About these data: all values are estimated by a machine-learned model of the named method and are neither calculated nor measured. Some random noise has been added.

The entry for a substitutional C atom at the interface that Si(100) forms with Au2Ga (remark: an idealized interface) records the estimated r2SCAN meta-GGA interfacial segregation energy (energy at the preferred interface site, taking the semiconductor interior as zero) as -0.6 eV.
In this work, the interfacial segregation energy for substitutional As on the Si site at the interface of ZrNi3 on Si(100) (remark: an idealized interface) at the estimated r2SCAN meta-GGA level is -0.7 eV.
As for interstitial O sitting between the YGa film and the Si(111) surface (remark: an idealized interface), the segregation energy per dopant atom with estimated r2SCAN meta-GGA comes out at -1.7 eV.
For La (fcc) on Si(110) with Se on a host lattice site at the interface (remark: an idealized interface), the interface segregation energy at the estimated r2SCAN meta-GGA level of theory is about -4.0 eV.
The value we adopt for the estimated r2SCAN meta-GGA segregation energy (dopant energy at the best interface site minus that inside the semiconductor) of substitutional Bi on the Si site located at the SiGe3(001)/Y0.8Ta0.2O1.7 boundary (remark: an idealized interface; a learned potential made the glass) is -0.8 eV.
The table lists the estimated r2SCAN meta-GGA best-site segregation energy for an interface between TaSi2 (CrSi2 type) and Ge(111) containing the Nb interstitial (remark: an idealized interface) as -2.8 eV.
We report the estimated r2SCAN meta-GGA energy of segregation (dopant at the optimal interface site minus dopant in the semiconductor) for Ge on the Si sublattice at the plane of contact between PdGa and Si(100) (remark: an idealized interface) as -0.1 eV.
We consider substitutional Zn at an interface site in the ReSi/Si(111) stack (remark: an idealized interface), for which the estimated r2SCAN meta-GGA segregation energy per atom (most stable interface position minus a position inside the semiconductor) is -1.67 eV.
Property: segregation energy; system: N occupying one Si site at the junction of Pt (fcc) and SiGe(110) (remark: an idealized interface); estimated r2SCAN meta-GGA value: -1.4 eV.
